Estimates for ideal, clean interfaces

Pt2Ge(10-11) [P-62m]/Ag2BaGeS4(001) [I-42m] junction by ML-estimated r2SCAN+rVV10 (remark: this method failed a lab check: work of separation) → W_sep 1.1 J/m2
ScGe(111) [Cmcm]/Pt3Ge(112) [I4/mcm] junction by ML-estimated r2SCAN+rVV10 → W_sep 3.2 J/m2
Os(0001)/Al-terminated LiAlO2(101) (γ-LiAlO2 type) interface by ML-estimated r2SCAN+rVV10 (remark: this method failed a lab check: a work of adhesion's change between two substrates) → W_sep 1.7 J/m2
Fm-3m HfC(100) on I4/m Ga2Te5(100) by ML-estimated r2SCAN+rVV10 (remark: this method failed a lab check: work of separation) → W_sep 0.6 J/m2